1. triclinic C7H6AgF3N2O2 [P-1]: ML-r²SCAN+rVV10 E_form -0.50 eV/atom
2. monoclinic calcium pyrovanadate (Ca2V2O7) [P21/c]: ML-r²SCAN+U E_form -2.92 eV/atom
3. trigonal LuFeTeS2 [P-3m1]: ML-HSE06+D3 E_form -1.13 eV/atom
4. triclinic Mg5Sc4Al6C4N8 [P-1]: ML-r2SCAN E_form -1.06 eV/atom
5. trigonal cadmium hydroxide (Cd(OH)2) [P-3m1]: ML-r²SCAN+D4 E_form -1.16 eV/atom
6. monoclinic Cs2CeLaS4 [P2/m]: ML-r²SCAN+rVV10 E_form -2.17 eV/atom
7. tetragonal Y3MgNi14 [I-4]: ML-r2SCAN E_form -0.27 eV/atom
8. rhombohedral Sr9Pu2Ga6Sn9Pt10 [R3m]: ML-r2SCAN E_form -0.87 eV/atom